# Approximate values from a learned model for real and hypothetical materials (not simulated directly)

We ran ML-r2SCAN on rhombohedral Ni2Au4ScLa in R-3m, No. 166 and found that its R(633 nm) is 59.6 %.